Surrogate-model predictions

Calculations on a Ge_C-Crᵢ pair in C (Fd-3m, #227) with ML-estimated hybrid DFT (HSE06) yield a binding energy E_b for n-type limit, E_F = E_c (energy released on pairing) of 1 eV.
With ML-estimated hybrid DFT (HSE06), we obtain for a Cl_N-Mo_B pair in h-BN a binding energy E_b for p-type limit, E_F = E_v (energy released on pairing) of -2.46 eV.
With ML-predicted hybrid DFT (HSE06), we obtain for a Sb_Zr-W_Hf pair in ZrHfO₄ (Pc, #7) (chemically ordered alloy) (remark: shallow levels aren't counted) a (3−/4−) defect level above the top of the valence band of 5.09 eV.
With ML-estimated hybrid DFT (HSE06), we obtain for a Li_Al-Naᵢ pair in AlN a binding energy E_b for neutral pair from neutral constituents (energy released on pairing) of 5.84 eV.
Calculations on a Sn_Si-Y_Si pair in α-quartz SiO₂ (P3₂21, #154) with estimated hybrid DFT (HSE06) yield a binding energy E_b for neutral pair from neutral constituents (energy released on pairing) of 0.27 eV.
With ML-predicted hybrid DFT (HSE06), we obtain for C on N's site next to Ca on Ga's site in wurtzite GaN (P63mc) (remark: shallow levels aren't counted) a (4+/2+) defect level above the top of the valence band of 0.62 eV.
Calculations on Mg on Ga's site next to interstitial Cl in zinc-blende GaSb (F-43m) with ML-estimated hybrid DFT (HSE06) yield a binding energy E_b for n-type limit, E_F = E_c (energy released on pairing) of 0.09 eV.
Calculations on diffusion of interstitial boron in β-Ga₂O₃ (singly positive) with ML-predicted DFT (r2SCAN) yield a migration barrier of 1.15 eV.
With estimated hybrid DFT (HSE06), we obtain for a Na_Al-Te_As pair in AlAs a binding energy E_b for (Na_Al–Te_As)[0] formed from Na_Al[−] + Te_As[+] (energy released on pairing) of 0.77 eV.
With ML-estimated hybrid DFT (HSE06), we obtain for a Hf_Al-I_O pair in alpha-Al₂O₃ a binding energy E_b for (Hf_Al–I_O)[4+] formed from Hf_Al[+] + I_O[3+] (energy released on pairing) of -0.73 eV.
With estimated hybrid DFT (HSE06), we obtain for diffusion of interstitial bromine in wurtzite BeO (singly negative) a migration barrier of 1.89 eV.
Calculations on Ba on Ga's site next to Li on Ga's site in zinc-blende GaAs (F-43m) with ML-hybrid DFT (HSE06) yield a binding energy E_b for n-type limit, E_F = E_c (energy released on pairing) of -0.32 eV.